Neural-network predictions

SrNiPdO4 (space group Imma) by ML-r2SCAN+U -> ΔE to next VB (same spin) 0.303 eV
K3Mn2Cl7 (space group I4/mmm) by ML-r2SCAN+U -> ΔE to next VB (same spin) 0.002 eV
Ba3NiTa2O9 (space group P-3m1) by ML-r2SCAN+U -> ΔE to next VB (same spin) 0.010 eV
CrSeI (space group Cmcm) by ML-r2SCAN+rVV10 -> ΔE to next VB (same spin) 0.121 eV